Machine-learning estimates, not calculations

{"compound": "P63/mmc Os(0001) on R-3m Ba3V2O8(01-12)", "method": "ML-estimated r2SCAN+rVV10", "remark": "this method failed a lab check: work of separation", "work of separation [J m⁻²]": 0.88}
{"compound": "cubic TaN(100)/full-Heusler Co2MnGe(100)", "method": "ML-estimated r2SCAN+rVV10", "work of separation [J m⁻²]": 3.43}